a-Si-Te-Ge (39 at.% Te and 20 at.% Ge, balance Si) / ML-r2SCAN with HSE06's shift (remark: a learned potential made the glass; this method failed a lab check) / estimated Tauc gap: 0.8 eV